# ML estimates for possibly hypothetical materials (not first-principles results)

ML-r2SCAN+rVV10 run on BaZnI4 (Pbcn), at 300 K finished: isotopically pure lattice thermal conductivity = 0.4 W/(m K)
ML-r²SCAN run on TlScSe2 (R-3m), temperature: 300 finished: mean lattice thermal conductivity with one isotope of each element at 300 K by the Boltzmann equation in r2SCAN = 1.5 W/(m K)
ML-r²SCAN run on Ca₄CdO₅ (P-4m2, No. 115), temperature: 300 finished: mean lattice thermal conductivity with one isotope of each element at 300 K by the Boltzmann equation in r2SCAN = 13 W/(m K)
ML-r2SCAN+U run on Nb₂Be₂Zn₂Se₉ (P-3c1, No. 165), at a temperature of 300 K finished: isotopically pure lattice thermal conductivity = 2.1 W/(m K)
ML-r2SCAN+rVV10 run on BiCu₃Br₂N₆F₇ (P-1, No. 2), at a temperature of 300 K finished: isotopically pure lattice thermal conductivity = 1.1 W/(m K)
ML-r²SCAN run on Cd₂AgF₅ (Cmcm, No. 63), temperature: 300 finished: mean lattice thermal conductivity with one isotope of each element at 300 K by the Boltzmann equation in r2SCAN = 1.4 W/(m K)
ML-r²SCAN run on Cu₂P₂O₇ (C2/c, No. 15), at a temperature of 300 K finished: isotopically pure lattice thermal conductivity = 2.5 W/(m K)
ML-r2SCAN+rVV10 run on Al₃In₃SiS₈ (C2, No. 5) finished: mean lattice thermal conductivity with one isotope of each element at 300 K by the Boltzmann equation in r2SCAN = 0.9 W/(m K)
ML-r²SCAN run on SrZn3B5HN8 (Cmcm), at 300 K finished: isotopically pure lattice thermal conductivity = 6 W/(m K)
ML-r²SCAN run on Zn₄TlSi₆BO₁₈ (Cm, No. 8), at a temperature of 300 K finished: isotopically pure lattice thermal conductivity = 1.3 W/(m K)
ML-r²SCAN run on Zn₂TeO₅ (C2/c, No. 15) finished: mean lattice thermal conductivity with one isotope of each element at 300 K by the Boltzmann equation in r2SCAN = 3.2 W/(m K)
ML-r²SCAN run on Bi2SiO5 (Cmc21), at 300 K finished: isotopically pure lattice thermal conductivity = 1.9 W/(m K)
ML-r2SCAN+rVV10 run on SrTeSe₂ (P-1, No. 2) finished: mean lattice thermal conductivity with one isotope of each element at 300 K by the Boltzmann equation in r2SCAN = 1.1 W/(m K)
ML-r2SCAN+rVV10 run on ScFe₂SbS₅ (C2/m, No. 12), at a temperature of 300 K finished: isotopically pure lattice thermal conductivity = 1.6 W/(m K)
ML-r2SCAN+rVV10 run on Cr₂CdSe₄ (C2/m, No. 12), at a temperature of 300 K finished: isotopically pure lattice thermal conductivity = 2.8 W/(m K)
ML-r²SCAN run on Y₄N₂S₃ (C2/m, No. 12), at a temperature of 300 K finished: isotopically pure lattice thermal conductivity = 9 W/(m K)